Machine-learning estimates, not calculations

When the Y_Ti-Sb_Ti complex in anatase (titanium dioxide) is calculated with ML-hybrid DFT (HSE06) (remark: shallow levels aren't counted), the transition level below conduction band (+2/+1) is 2.8 eV.

We ran ML-predicted hybrid DFT (HSE06) on Re on Hf's site next to Ti on Hf's site in monoclinic HfO2 [P21/c] (remark: shallow levels aren't counted) and found that its transition level below conduction band (+1/0) is 2.17 eV.

We ran estimated hybrid DFT (HSE06) on the Kᵢ-S_O complex in bixbyite indium oxide [Ia-3] (remark: shallow levels aren't counted) and found that its transition level below conduction band (+3/+1) is 1.36 eV.

We ran estimated hybrid DFT (HSE06) on the Te_As-Se_As complex in zinc-blende aluminum arsenide (remark: shallow levels aren't counted) and found that its transition level below conduction band (+2/0) is 0.08 eV.

When the Sn_Al-Cd_Al complex in w-aluminum nitride is calculated with ML-estimated hybrid DFT (HSE06) (remark: shallow levels aren't counted), the transition level below conduction band (+1/0) is 5.14 eV.

When the Sn_Ga-Ca_Ga complex in β-gallium oxide is calculated with surrogate hybrid DFT (HSE06) (remark: shallow levels aren't counted), the transition level below conduction band (+1/0) is 3.7 eV.

When Sr on Si's site next to interstitial Cu in α-quartz SiO2 [P3221] is calculated with surrogate hybrid DFT (HSE06) (remark: shallow levels aren't counted), the transition level below conduction band (+1/0) is 5.39 eV.

We ran ML-estimated hybrid DFT (HSE06) on the Zr_Si-Nb_Si complex in β-silicon nitride (remark: shallow levels aren't counted) and found that its transition level below conduction band (-1/-2) is 1.02 eV.

We ran ML-predicted hybrid DFT (HSE06) on Na on Ga's site next to interstitial C in wurtzite GaN [P63mc] (remark: shallow levels aren't counted) and found that its transition level below conduction band (0/-1) is 0.77 eV.

When the Naᵢ-Si_Be complex in wurtzite beryllium oxide [P6₃mc] is calculated with surrogate hybrid DFT (HSE06) (remark: shallow levels aren't counted), the transition level below conduction band (+3/+1) is 4.22 eV.

When the S_O-N_O complex in α-alumina [R-3c] is calculated with surrogate hybrid DFT (HSE06) (remark: shallow levels aren't counted), the transition level below conduction band (+2/+1) is 6.33 eV.

When the P_Se-Ga_Se complex in 2H-tungsten diselenide is calculated with ML-predicted hybrid DFT (HSE06) (remark: shallow levels aren't counted), the transition level below conduction band (-1/-2) is 0.46 eV.

When the Te_C-Sc_Si complex in 4H-silicon carbide [P6₃mc] is calculated with ML-estimated hybrid DFT (HSE06) (remark: shallow levels aren't counted), the transition level below conduction band (+1/-1) is 0.28 eV.

When the Sn_In-F_P complex in ZB indium phosphide is calculated with ML-estimated hybrid DFT (HSE06) (remark: shallow levels aren't counted), the transition level below conduction band (0/-1) is 0.03 eV.

We ran surrogate hybrid DFT (HSE06) on the O_Sc-Mn_Sc complex in cubic scandium oxide [Ia-3] (remark: shallow levels aren't counted) and found that its transition level below conduction band (-1/-2) is 2.35 eV.

We ran ML-estimated hybrid DFT (HSE06) on the Ti_La-Ga_Al complex in rhombohedral perovskite lanthanum aluminate (remark: shallow levels aren't counted) and found that its transition level below conduction band (+2/+1) is 5.16 eV.

When Ba on Zr's site next to Ge on Zr's site in monoclinic ZrO2 [P21/c] is calculated with ML-estimated hybrid DFT (HSE06) (remark: shallow levels aren't counted), the transition level below conduction band (+1/0) is 4.56 eV.